ML-DFT-r2SCAN predicts that an AcScO3(10-14) slab in R-3c has an ionisation energy of 5.93 eV.

ML-DFT-r2SCAN gives an ordered Sc3Ga1.5Al0.5(1 0 -1) slab in P21/m a workfunction of 3.52 eV.

ML-r2SCAN+rVV10 gives Al2SeS2 in I41md a modulus of rigidity of 23.1 GPa.

ML-DFT-r2SCAN predicts that a FeCo2(1 3 0) slab in Cmcm has an E_surf of 2.70 J m-2.

ML-DFT-r2SCAN gives crystalline IrNi on an amorphous HfO2 substrate (remark: a learned potential made the glass) a work of adhesion Wad for rigid separation of 1.56 J m-2.

ML-r2SCAN+rVV10 gives an Ag(111) coating on wolframite-type MgWO4(010) (remark: this method failed a lab check) a work of separation W_sep of 0.54 J m-2.

ML-r2SCAN with HSE06's shift predicts that a-SnO2–GeO2–In2O3 (68.8 mol% SnO2, 25.4 mol% GeO2, 5.8 mol% In2O3) (remark: a learned potential made the glass; this method failed a lab check) has an estimated Tauc bandgap Eg of 2.43 eV.

ML-r2SCAN and PBEsol+U gives MgRu2S4 in Fd-3m a static dielectric constant of 15.1.

ML-DFT-HSE06 gives the point defect Al_{As} in NASICON-type NaHf2(AsO4)3 (remark: further charges may be stable) an acceptor ionization energy (-/0) of 1.38 eV.

ML-r2SCAN and HSE06 gives SrGa2CuO5 in P-3m1 a static dielectric constant of 11.8.

ML-r2SCAN+rVV10 predicts that 1L-MoSSe (S side down) in contact with Nb2CS2 has a work of adhesion W_adh for rigid separation of 0.35 J m-2.

ML-r2SCAN+rVV10 predicts that cubic Ag(111)/trigonal TiS2(0001) (remark: this method failed a lab check) has a work of separation W_sep of 1.03 J m-2.